These calculated values have been blurred a little, so none is exact.

We consider the (Sn_Hf–Cu_i) defect complex in baddeleyite-type HfO2, for which the approximate r2SCAN meta-GGA (3+/2+) charge transition level above the VBM is about 0.3 eV.
Note on Li on Zn's site next to a vacancy of O in wurtzite ZnO (P63mc): (1+/1-) charge transition level above the VBM with approximate HSE06 hybrid DFT is about 2.26 eV.
For reference, the approximate PBE0 (1+/0) charge transition level above the VBM for Ti on Si's site next to interstitial H in β-Si3N4 (P63/m) is about 2.84 eV.
Result for the (La_Al–O_i) defect complex in corundum (Al2O3), approximate PBE0 level, (0/2-) charge transition level above the VBM: about 4.9 eV.
The approximate r2SCAN meta-GGA value of the (1+/0) charge transition level above the VBM for the (Ca_Ga–Si_Ga) defect complex in monoclinic Ga2O3 is about -0.02 eV.
The approximate r2SCAN meta-GGA functional places the (0/1-) charge transition level above the VBM for the (As_Ga–Be_Ga) defect complex in cubic GaAs at 1.20 eV.
The predicted (2+/1+) charge transition level above the VBM for the (F_O–O_i) defect complex in polar orthorhombic HfO2 (Pca21, #29) (remark: the host may rearrange around F_O–O_i(+2); the host may rearrange around F_O–O_i(+1)), using approximate HSE06 hybrid DFT, is 0.35 eV.
The (4+/3+) charge transition level above the VBM for the (H_i–N_i) defect complex in baddeleyite-type HfO2 (remark: H_i–N_i can rearrange into a lower defect), according to approximate HSE06 hybrid DFT, is 0.75 eV.
For the (C_O–Ti_Ga) defect complex in monoclinic Ga2O3 (remark: the host may rearrange around C_O–Ti_Ga(+5); C_O–Ti_Ga(+5) may not be converged), we find the approximate PBE0 (5+/3+) charge transition level above the VBM to be about 2.44 eV.
At the approximate PBE0 level, the (1-/2-) charge transition level above the VBM for Si_Zr in monoclinic ZrO2 (P21/c, #14) (remark: some electrons of Si_Zr(-2) may be the host's own) is 5.32 eV.
Entry for the (N_Ge–O_i) defect complex in Ge-I: approximate r2SCAN meta-GGA (0/1-) charge transition level above the VBM = about -0.4 eV.
The (1+/0) charge transition level above the VBM for the (Pt_Si–Na_i) defect complex in c-Si, according to approximate r2SCAN meta-GGA, is 0.32 eV.
The value we adopt for the approximate HSE06 hybrid DFT (1-/2-) charge transition level above the VBM of the (N_O–N_O) defect complex in rutile SnO2 (P42/mnm, #136) is 2.84 eV.
